Q: What does ML-r2SCAN give for a neutral C vacancy in Hf5Al2C3 (space group R-3m) (C-rich)?
A: The formation energy E_f is 3.2 eV.

Task: estimate the ML-r2SCAN result for a neutral O vacancy (V_O) in Ag2InAlO4 (space group C2/m) (oxygen-rich environment).
Answer: formation energy E_f 3.7 eV

Q: What does ML-r2SCAN give for a neutral S vacancy (V_S) in Tl3LaY2S6 (space group C2/m) (sulfur-rich environment)?
A: The formation energy E_f is 4.4 eV.

Task: estimate the ML-r2SCAN result for a neutral F vacancy (V_F) in TiTe5H4O6F16 (space group I-42m) (fluorine-rich environment).
Answer: formation energy E_f 3.9 eV

Q: What does ML-r2SCAN give for a neutral O vacancy (V_O) in C9H6OS (space group Pc) (oxygen-rich environment)?
A: The formation energy E_f is 3.0 eV.

Task: estimate the ML-r2SCAN result for a neutral As vacancy (V_As) in Zr2In21As6 (space group Fm-3m) (arsenic-rich environment).
Answer: formation energy E_f 1.1 eV

Q: What does ML-r2SCAN give for a neutral Cu vacancy (V_Cu) in Ba8NiCu2 (space group C2/m) (copper-rich environment)?
A: The formation energy E_f is 0.0 eV.

Task: estimate the ML-r2SCAN+rVV10 result for a neutral Te vacancy (V_Te) in HgRe2Te4 (space group R-3m) (tellurium-rich environment).
Answer: formation energy E_f 2.5 eV

Task: estimate the ML-r2SCAN result for a neutral Cu vacancy (V_Cu) in CuGaSeS (space group Cc) (copper-rich environment).
Answer: formation energy E_f 0.3 eV

Task: estimate the ML-r2SCAN result for a neutral O vacancy in HfFe2O (space group Cmmm) (O-rich).
Answer: formation energy E_f 5.2 eV

Task: estimate the ML-r2SCAN result for a neutral N vacancy (V_N) in Eu2Zr7N11 (space group C2/m) (nitrogen-rich environment).
Answer: formation energy E_f 1.3 eV

Task: estimate the ML-r2SCAN result for a neutral O vacancy (V_O) in C10H11NO8Zn (space group P2_1) (oxygen-rich environment).
Answer: formation energy E_f 3.0 eV

Task: estimate the ML-r2SCAN result for a neutral N vacancy in SrTbTa2O3N3 (space group P-42m) (N-rich).
Answer: formation energy E_f 3.4 eV

Q: What does ML-r2SCAN give for a neutral C vacancy in Zr2TaC2 (space group Pmmm) (C-rich)?
A: The formation energy E_f is 2.5 eV.

Task: estimate the ML-r2SCAN result for a neutral N vacancy (V_N) in CsB4CN3 (space group P6_3/mmc) (nitrogen-rich environment).
Answer: formation energy E_f 7.4 eV

Task: estimate the ML-r2SCAN result for a neutral W vacancy (V_W) in W3Sc (space group Pm-3n) (tungsten-rich environment).
Answer: formation energy E_f 2.9 eV